A fitted model's guesses for known or invented materials:

We ran ML-r²SCAN on PtPd20Ag3Ni7 in #216 and found that its interband imaginary permittivity ε″ at 0.75 eV is 64. We ran ML-r²SCAN on In7Cu2Ti in #139 and found that its interband imaginary permittivity ε″ at 0.75 eV is 58. When Ge3Se2S in P-3m1 is calculated with ML-r2SCAN+rVV10, the interband imaginary permittivity ε″ at 0.75 eV is 12. When PdBi7In4Ca2 in #123 is calculated with ML-r2SCAN+rVV10, the interband imaginary permittivity ε″ at 0.75 eV is 74. We ran ML-r²SCAN on Ru5PtS8 in #216 and found that its interband imaginary permittivity ε″ at 0.75 eV is 32. We ran ML-r2SCAN+rVV10 on Tl2Nd5Te2 in #64 and found that its interband imaginary permittivity ε″ at 0.75 eV is 31. We ran ML-r²SCAN on Zr3LiZn2 in P4/mmm and found that its interband imaginary permittivity ε″ at 0.75 eV is 37. We ran ML-r²SCAN on Ir4Ti4Ba5 in #87 and found that its interband imaginary permittivity ε″ at 0.75 eV is 29. We ran ML-r²SCAN on Au4Pd3In in #71 and found that its interband imaginary permittivity ε″ at 0.75 eV is 38. When Zr5Si4 in P63/mcm is calculated with ML-r²SCAN, the interband imaginary permittivity ε″ at 0.75 eV is 32. We ran ML-r²SCAN on Ga12Ho in #119 and found that its interband imaginary permittivity ε″ at 0.75 eV is 141. When MnRu5Ca2 in #63 is calculated with ML-r²SCAN, the interband imaginary permittivity ε″ at 0.75 eV is 51. When In2Au8Mg in #12 is calculated with ML-r²SCAN, the interband imaginary permittivity ε″ at 0.75 eV is 70. When Mg2Al3RhSc3 in #189 is calculated with ML-r²SCAN, the interband imaginary permittivity ε″ at 0.75 eV is 42. When Pt2NbTi in #123 is calculated with ML-r²SCAN, the interband imaginary permittivity ε″ at 0.75 eV is 28. When LaSc2P in #166 is calculated with ML-r2SCAN+rVV10, the interband imaginary permittivity ε″ at 0.75 eV is 39. When LaSn4Ge2 in Immm is calculated with ML-r²SCAN, the interband imaginary permittivity ε″ at 0.75 eV is 79. When Ag4NiIr5 in #123 is calculated with ML-r²SCAN, the interband imaginary permittivity ε″ at 0.75 eV is 83. We ran ML-r²SCAN on Ag4Sc3Pt in #123 and found that its interband imaginary permittivity ε″ at 0.75 eV is 34. When In9Pt2Sc3 in #71 is calculated with ML-r²SCAN, the interband imaginary permittivity ε″ at 0.75 eV is 40. We ran ML-r²SCAN on PbY3N in #221 and found that its interband imaginary permittivity ε″ at 0.75 eV is 17. When Au4SrBa in #191 is calculated with ML-r²SCAN, the interband imaginary permittivity ε″ at 0.75 eV is 11. We ran ML-r²SCAN on Sc2SnSe in Pmmn and found that its interband imaginary permittivity ε″ at 0.75 eV is 23. We ran ML-r²SCAN on PdCoGe in #189 and found that its interband imaginary permittivity ε″ at 0.75 eV is 41. When Fe5GeSi4 in #19 is calculated with ML-r²SCAN, the interband imaginary permittivity ε″ at 0.75 eV is 29. When Mg7V4In18Ni2 in R-3m is calculated with ML-r²SCAN, the interband imaginary permittivity ε″ at 0.75 eV is 61. When Ga3Cu2Rh in #47 is calculated with ML-r²SCAN, the interband imaginary permittivity ε″ at 0.75 eV is 42. When AlNbLa in #129 is calculated with ML-r²SCAN, the interband imaginary permittivity ε″ at 0.75 eV is 38. When Zr3Zn55Fe5Sn2 in P31m is calculated with ML-r²SCAN, the interband imaginary permittivity ε″ at 0.75 eV is 69. When Al4Pd3Sr2Ge in #115 is calculated with ML-r²SCAN, the interband imaginary permittivity ε″ at 0.75 eV is 53. We ran ML-r²SCAN on Al11Cu in Immm and found that its interband imaginary permittivity ε″ at 0.75 eV is 115. When PtZnS2 in #164 is calculated with ML-r2SCAN+rVV10, the interband imaginary permittivity ε″ at 0.75 eV is 6.